Properties predicted by machine learning for possibly hypothetical materials:

We ran ML-r2SCAN+rVV10 on La(001) on ZrN(001) (rock salt structure) (remark: this method failed a lab check) and found that its interface separation energy is 1.84 J m-2.
When amorphous Cu58Hf23Ti19 oxide is calculated with ML-r2SCAN with HSE06's shift (remark: a learned potential made the glass; this method failed a lab check), the predicted optical band gap Eg from the Tauc plot is 3.82 eV.
We ran ML-r2SCAN+rVV10 on the Pd(111)/W5Si3(101) interface (remark: this method failed a lab check) and found that its interface separation energy is 4.51 J m-2.
When non-crystalline Al22.1Sc14.6Si2.8O60.6 is calculated with ML-r2SCAN with HSE06's shift (remark: a learned potential made the glass; this method failed a lab check), the predicted optical band gap Eg from the Tauc plot is 5.86 eV.
We ran ML-r²SCAN on HfNb/a-SiO2 (remark: a learned potential made the glass) and found that its W_sep (unrelaxed) is 3.03 J m-2.
We ran ML-r2SCAN+rVV10 on ThBr3Cl (C2/m) and found that its modulus of rigidity is 9.6 GPa.
When the (110) face of MnCo2Ir intermetallic (Fm-3m) is calculated with ML-r²SCAN, the surface energy per unit area is 2.30 J m-2.
When a stack of two Sr(OH)2 monolayers is calculated with ML-r2SCAN+rVV10 (remark: this method failed a lab check), the separation energy per unit area is 0.477 J m-2.